Values estimated by a neural network for known or invented materials (not calculations):

[ML-r²SCAN] trigonal CsTh2TeAs2 [P-3m1], (01-12)-oriented surface: work function Φ = 2.7 eV
[ML-r²SCAN] orthorhombic Ca2C3 [Fdd2] (remark: without LO-TO splitting): top zone-centre optical mode = 1700 cm^-1
[an ML model of a dielectric-dependent hybrid with spin–orbit coupling] interface of KTa0.25Sb0.75O3 with PbTiO3, coherently strained to (001)-oriented LaAl0.25In0.75O3 (remark: this method failed a lab check): Ev(KTa0.25Sb0.75O3) - Ev(PbTiO3) = -1.4 eV
[an ML model of the study of a defect (r2SCAN, against HSE06's band edges)] monoclinic Ca4GeN4 [P2_1/c], Fe at an interstitial site (Fe_i) (remark: further charges may be stable): formation energy of the defect with the Fermi level at mid-gap, under growth conditions that favour it = 2.3 eV